Estimates, from a fitted model

# ML-estimated formation energy [eV/at.]; ML-estimated average volume per atom [Å³]; ML-estimated thermal conductivity κ [W/(cm K)]; ML-estimated Debye temperature [K]; ML-estimated highest optical mode frequency [cm⁻¹]
Mo<sub>18</sub>O<sub>49</sub> | -1.94 14.13 0.063 385 993
Ho<sub>5</sub>Br<sub>9</sub>O<sub>2</sub> | -2.57 26.4 0.010 168 410
NaMoO<sub>2</sub> | -1.99 10.56 0.14 550 569
SrCaMgTeO<sub>6</sub> | -2.64 12.34 0.026 525 768
Rh<sub>23</sub>C<sub>6</sub> [Fm-3m] | 0.04 12.31 0.31 403 508
SiMoO<sub>4</sub> | -2.51 10.38 0.10 655 1004
Nd0.23Ru0.8Se2 | -0.72 19.80 0.026 290 282
NiH<sub>10</sub>SO<sub>9</sub> | -1.16 8.58 0.020 432 3497
ZnI | -0.62 32.8 0.026 140 237
Ba3In2Mo3O12 | -2.44 14.34 0.028 362 765
ScI<sub>3</sub> | -1.40 38.3 0.012 134 248
Gd11Os4 | -0.24 26.6 0.040 178 162
Nb<sub>2</sub>W<sub>3</sub> | -0.07 16.55 1.4 340 258
Cs<sub>2</sub>KEuBr<sub>6</sub> | -2.08 40.5 0.0078 120 184
In5Sn3 | -0.04 26.9 0.30 127 114
ScMg<sub>2</sub> | -0.10 23.2 0.24 392 278
CrO<sub>5</sub> [Pbcm] | -0.94 14.70 0.032 236 1193
CaMg<sub>2</sub>BAs<sub>3</sub> | -0.61 21.8 0.032 299 784
Na<sub>2</sub>Ti<sub>5.94</sub>Ru<sub>0.06</sub>O<sub>13</sub> | -3.11 12.27 0.027 543 927
BaNd<sub>4</sub>O<sub>7</sub> | -3.61 16.28 0.018 369 577
Y5N3 | -1.52 18.62 0.23 392 447
Li2TeCl4 | -1.40 24.1 0.0079 203 374
Ni<sub>2</sub>Sn [Pnma] | -0.23 13.59 0.27 308 256
Li3Ti2 | 0.07 18.82 0.20 352 378
Ta5Ge3 | -0.40 16.50 0.10 346 294
Cd(RbO<sub>2</sub>)<sub>2</sub> | -1.15 18.44 0.013 238 776
TiIn [P4/mmm] | -0.24 19.03 0.32 348 238
Si<sub>0.6</sub>Au<sub>0.4</sub> | -0.04 17.34 0.29 286 381
Co<sub>4</sub>Mo<sub>5</sub> | -0.03 13.24 0.13 439 328
(H<sub>3</sub>O)<sub>2</sub>TiF<sub>6</sub> [C2/c] | -2.04 9.75 0.017 333 2744
Ba<sub>2</sub>AlSbO<sub>6</sub> | -2.87 12.67 0.059 519 741
K<sub>3</sub>MnSi<sub>2</sub>O<sub>9</sub> | -2.32 15.23 0.024 352 1063